Predictions of a model fitted to DFT for materials that may not exist (not calculations):

Crystal & Symmetry & Theory & Atomic volume [Å³/atom] \\
\hline
orthorhombic barium orthostannate & Pnma, orthorhombic & ML-DFT-HSE06 & 19.7 \\
cubic Sr$_{4}$Al$_{6}$O$_{12}$S & I-43m, cubic & ML-DFT-r2SCAN & 17.2 \\